Output of a DFT surrogate for known or invented materials (not first-principles results)

Crystal & Symmetry & Method & Energy of formation [eV per atom] \\
\hline
C$_6$H$_{12}$NiN$_6$O$_{10}$ & P$\bar{1}$ & ML-r2SCAN+rVV10 & -0.55 \\